Surrogate-model predictions

ML-estimated HSE06 predicts that an Ag–F defect pair (AgHf–FO) in o-hafnium(IV) oxide [Pca21] has a binding energy of the complex for Ag_Hf[-] + F_O[+] -> (Ag_Hf-F_O)[0] (positive means attraction) of 0.82 eV.